# Surrogate-model predictions for known or invented materials (not first-principles results)

Compound	Symmetry	Functional	Birefringence in the long-wavelength limit
LiCrP2S7	C2	ML-r²SCAN+rVV10 shifted to the HSE06 gap	0.221
LuTl₃Ag₂F₁₀	I4/m, tetragonal	ML-r²SCAN shifted to the HSE06 gap	0.0127
LaK₂GaBr₆	R3, rhombohedral	ML-r²SCAN+rVV10 shifted to the HSE06 gap	0.0141
Cs₂NTeSe	Imm2, orthorhombic	ML-r²SCAN+rVV10 shifted to the HSE06 gap	0.83
Cs2ScF5	P4/mmm	ML-r²SCAN+U shifted to the HSE06 gap	0.0123
Sc₂TiSnPO₇	P2₁/m, monoclinic	ML-r²SCAN+rVV10 shifted to the HSE06 gap	0.113
InGeTe	R3̄m, rhombohedral	ML-r²SCAN+rVV10 shifted to the HSE06 gap	0.111
KHF₂	I4/mcm, tetragonal	ML-r²SCAN shifted to the HSE06 gap	0.0192
C6H18CaN2O7	C2/c	ML-r²SCAN+rVV10 shifted to the HSE06 gap	0.071
Ba₄YCuW₂O₁₂	P4/mmm, tetragonal	ML-r²SCAN shifted to the HSE06 gap	0.052
Na6PuCuPbO10	P-1	ML-r²SCAN shifted to the HSE06 gap	0.174
Ba₃Sb₃MoP₆O₃₂	P1̄, triclinic	ML-r²SCAN shifted to the HSE06 gap	0.064
C₁₀H₉AgF₃N₃O₃S	P1̄, triclinic	ML-r²SCAN+rVV10 shifted to the HSE06 gap	0.245
K2Ba3Br8	C2/m	ML-r²SCAN+rVV10 shifted to the HSE06 gap	0.0118
C₁₄H₁₁IO₃	P2₁, monoclinic	ML-r²SCAN+rVV10 shifted to the HSE06 gap	0.253
NaMgWN₃	Pca2₁, orthorhombic	ML-r²SCAN shifted to the HSE06 gap	0.077
PbTc(PO₄)₂	C2/m, monoclinic	ML-r²SCAN shifted to the HSE06 gap	0.062
Ba₄Sb₂Te	Pbam, orthorhombic	ML-r²SCAN+rVV10 shifted to the HSE06 gap	0.092
ordered Sr₀.₅Ca₀.₅O₂	C2/m, monoclinic	ML-r²SCAN shifted to the HSE06 gap	0.166
ZnF	I4₁/amd, tetragonal	ML-r²SCAN shifted to the HSE06 gap	0.32
FrClF₄	C2/c, monoclinic	ML-r²SCAN shifted to the HSE06 gap	0.235
CaBi2PdO6	R3	ML-r²SCAN shifted to the HSE06 gap	0.076
Co₅H₄₅Br₉N₁₅Cl₆	P1̄, triclinic	ML-r²SCAN+U+rVV10 shifted to the HSE06 gap	0.044
Ba₃MnS₅	I4/mcm, tetragonal	ML-r²SCAN+rVV10 shifted to the HSE06 gap	0.239
Mg₂Au₂I₅Cl₅	P1̄, triclinic	ML-r²SCAN shifted to the HSE06 gap	0.84
K₂B₂Se₇	C2/c, monoclinic	ML-r²SCAN shifted to the HSE06 gap	0.37
YTlBiSe₄I	C2/m, monoclinic	ML-r²SCAN shifted to the HSE06 gap	0.263
lanarkite (Pb₂O(SO₄))	-	ML-r²SCAN shifted to the HSE06 gap	0.055
P₈H₁₆N₂O₁₂Te₂V₂	P1̄, triclinic	ML-r²SCAN+rVV10 shifted to the HSE06 gap	0.112
Cs20TaAu3SeCl20	P3121	ML-r²SCAN+rVV10 shifted to the HSE06 gap	0.0062
BaPb(AsO₄)₂	C2/m, monoclinic	ML-r²SCAN shifted to the HSE06 gap	0.061
KPb₂Cl₅	I4/mcm, tetragonal	ML-r²SCAN+rVV10 shifted to the HSE06 gap	0.045